Surrogate-model predictions

| formula | method | remark | work of separation [J/m²] |
|---|---|---|---|
| film of HoRh (110) on Ho (10-11) | estimated r2SCAN+rVV10 | - | 2.41 |
| TiAl (101)/HfSiO$_{4}$ (100) interface | estimated r2SCAN+rVV10 | this method failed a lab check: a work of adhesion's change between two substrates | 1.24 |
| Hf (0001)/Nb-terminated Nb$_{2}$AlC (0001) interface | estimated r2SCAN+rVV10 | this method has passed no lab check, and failed one on pairs that react | 4.66 |
| film of VTc (100) on Sr$_{2}$Nb$_{5}$O$_{9}$ (001) | estimated r2SCAN+rVV10 | - | 4.21 |
| Ce(111) on BN(0001) (layered boron nitride structure) | estimated r2SCAN+rVV10 | this method failed its lab check | 0.33 |
| film of KLaO$_{2}$ (0001) on CaZn$_{2}$As$_{2}$ (0001) | estimated r2SCAN+rVV10 | - | 0.36 |
| film of Na (100) on PdS (001) | estimated r2SCAN+rVV10 | this method failed a lab check: work of separation | 1.53 |
| film of Zr$_{3}$Te (100) on Zr (0001) | estimated r2SCAN+rVV10 | - | 2.9 |
| F-43m ZnSe(111)B on Pnma BaH2(001) | estimated r2SCAN+rVV10 | - | 1.46 |
| film of Pt (110) on TaN (10-10) (P-62m) | estimated r2SCAN+rVV10 | - | 4.78 |
| I4/mmm TiAl3(101) on P213 OsSi(100) | estimated r2SCAN+rVV10 | this method failed a lab check: work of separation | 4.31 |
| film of ScRh$_{3}$ (100) on YRh$_{2}$ (110) | estimated r2SCAN+rVV10 | - | 4.09 |